MgPd₅P (space group P4/mmm), one magnesium and one palladium atom with their lattice sites swapped, charge: 0 / ML-r²SCAN / formation energy of a pair of neighbouring anti-site defects 1.7 eV
magnesium dimolybdate (space group Pa3̄), one molybdenum and one magnesium atom with their lattice sites swapped, charge: 0 / ML-r²SCAN / formation energy of a pair of neighbouring anti-site defects 4.8 eV
RhIn (space group Pm-3m), In and Rh on each other's sites, charge: 0 / ML-r²SCAN / formation energy of a pair of neighbouring anti-site defects 3.1 eV
CeIr₂Cu₂ (space group Fddd), one copper and one iridium atom with their lattice sites swapped, charge: 0 / ML-r²SCAN / formation energy of a pair of neighbouring anti-site defects 0.2 eV